Task: estimate the ML-DFT-r2SCAN result for a single titanium impurity atom in bcc Ag.
Answer: dissolution energy from the elemental solute 0.62 eV